Approximate values: calculated results with some random noise added.

Evaluating the valence offset (film less substrate) for P4/nmm SnO(001) on Cmc21 Ca3Ti2O7(100) with approximate r2SCAN+rVV10 with HSE06 band edges gives about 0.94 eV.
We report the approximate r2SCAN partition energy (inside In0.5Al0.5As less inside In0.5Ga0.5As) for In0.5Al0.5As on (001) In0.5Ga0.5As with Sb substitution for As at the interface (1.44×10¹⁴ per cm²) as about 0.15 eV.
Approximate r2SCAN | Os in the Mo matrix (T = 400 K) | segregation energy at the deepest site | -1.11 eV
What does approximate r2SCAN with HSE06 band edges give for the electron barrier of InP(001) contacted by Hf3Rh5 (remark: this method failed its lab check)? about -0.12 eV.
With exchange and correlation described by approximate r2SCAN, the top of the highest hop in which the guest moves for Bi migration by the vacancy mechanism in SiC (F-43m, 3C, on Si's site, paired with a vacancy of Si, charge -1, unpaired electrons: 2) (remark: The final single points moved r2SCAN's barrier by +0.19 eV, so it depends on the k-points, or on which electronic state a run finds; At the lowest form or the saddle a carrier is only weakly bound, and spreads over much of the supercell; In HSE06 the form with 0 unpaired electrons is 0.09 eV lower, and its own barrier is 4.93 eV) is 2.60 eV.
The approximate r2SCAN with HSE06 band edges value of the hole barrier for SiGe(001) contacted by WGe2 is about 0.5 eV.
